YNiMg (Pnma)
functional: ML-r²SCAN
estimated bandgap: 0.0 eV

β-WP2 (010) contact to cubic BaSnO3 (100)
functional: ML-r²SCAN+rVV10 with HSE06 band edges
remark: this method failed a lab check
barrier height ΦBn: -0.1 eV

Mn3FeS6 (R-3)
functional: ML-r²SCAN+rVV10
formation enthalpy: -0.8 eV atom⁻¹

melt-quenched amorphous Al0.61Ge0.39O1.7
functional: ML-r²SCAN with HSE06's shift
remark: a learned potential made the glass; this method failed a lab check
estimated E_Tauc: 4.6 eV